Machine-learning estimates for real and hypothetical materials (not simulated directly)

With ML-DFT-r2SCAN, we obtain for NbNi4Zn (space group F-43m) a bulk modulus of 215 GPa.
Calculations on AlF3 (0001) (R-3c) grown on Ge (100) (Fd-3m) with ML-r2SCAN+rVV10 (remark: this method failed a lab check) yield a work of separation of 0.73 J/m².
With ML-r2SCAN+rVV10 with HSE06 band edges, we obtain for a CaAl4O7 (100) (C2/c)/HfZrO4 (110) (P-1) [baddeleyite (110)] stack a valence offset (film less substrate) of -0.26 eV.
With ML-DFT-r2SCAN, we obtain for largely disordered Ni3Hf on amorphous ZrO2 (remark: a learned potential made the glass; this method failed a lab check) an effective work function of 3.82 eV.
Calculations on a CuAl (001) (C2/m) contact on SrMg2N2 (10-11) (P-3m1) with ML-r2SCAN+rVV10 with HSE06 band edges (remark: this method failed a lab check) yield an electron barrier of 1.32 eV.
Calculations on SrBiO3 (space group R-3) with ML-DFT-r2SCAN (remark: without LO-TO splitting) yield a highest zone-center phonon frequency of 536 cm⁻¹.
Calculations on RuRhPt6 (space group C2/m) with ML-DFT-r2SCAN yield a resistivity at 300 K of 21.6 μΩ cm.
With ML-r2SCAN+rVV10 with HSE06 band edges, we obtain for a TiAl (110) (P4/mmm) contact on LaP (100) (Fm-3m) (remark: this method failed a lab check) an electron barrier of -0.48 eV.